# Learned estimates of DFT results for possibly hypothetical materials

According to an ML model of a dielectric-dependent hybrid + SOC, the PbTiO3/SrHf0.5Sn0.5O3 interface, coherently strained to (001)-oriented NdGaO3 (remark: this method failed a lab check) has a ΔE_c (SrHf0.5Sn0.5O3 relative to PbTiO3) of 2.86 eV.